Surrogate-model predictions

| compound | case | functional | remark | transition level for +2/+1 relative to the VBM [eV] |
|---|---|---|---|---|
| θ-Al2O3 | Cl_i interstitial next to an extra, interstitial Li atom | surrogate HSE06 | shallow levels aren't counted | 1.85 |